Task: estimate the ML-r2SCAN+U+rVV10 result for CrRhBr6 in C2.
Answer: effective mass of holes 2.79 mₑ

Task: estimate the ML-r2SCAN+rVV10 result for O17H14Cu2I2NP in P-1.
Answer: effective mass of holes 23.5 mₑ